Values estimated by a neural network

[ML-r2SCAN] cubic MnCoRhGe (F-43m) (remark: without LO-TO splitting): highest phonon wavenumber at q = 0 (without LO–TO splitting) = 251 1/cm
[ML-HSEsol] orthorhombic CsTaSe3 (Pnma): predicted band gap = 1.10 eV
[ML-r2SCAN+U+rVV10] monoclinic TaVO5 (Cc): bulk modulus B_0 = 63 GPa
[ML-r2SCAN with HSE06's shift] amorphous (TiO2)0.576(PbO)0.337(Nb2O5)0.087 (remark: a learned potential made the glass; this method failed a lab check): predicted Tauc-plot optical bandgap = 3.70 eV
[ML-r2SCAN+rVV10] amorphous As66La14Se20 (remark: a learned potential made the glass): elastic modulus (E) = 33.5 GPa
[ML-HSE06] triclinic Y2Be3Zn3Si6Sb12As2 (P1): predicted band gap = 0.67 eV
[ML-r2SCAN with HSE06's shift] amorphous Ge27Hf16Se31Te26 (remark: a learned potential made the glass; this method failed a lab check): predicted Tauc-plot optical bandgap = 1.11 eV
[ML-r2SCAN with HSE06's shift] amorphous (TeO2)0.655(Na2O)0.113(Bi2O3)0.077(GeO2)0.155 (remark: a learned potential made the glass; this method failed a lab check): predicted Tauc-plot optical bandgap = 3.71 eV
[ML-r2SCAN+rVV10] monoclinic Ag2In2SeS3 (C2), for T = 300 K: isotopically pure lattice thermal conductivity = 0.57 W/(m·K)
[ML-r2SCAN] amorphous Ge34Sb18Te38Se10 (remark: a learned potential made the glass): static relative permittivity ε_r = 35.0
[ML-r2SCAN+U and HSE06] monoclinic La2PdPtO6 (C2): high-frequency dielectric constant = 5.43
[ML-HSE06] cubic InAl3Sb4 (P-43m), substitutional carbon impurity at the antimony site (remark: further charges may be stable): (−/0) acceptor level above the valence band = 0.05 eV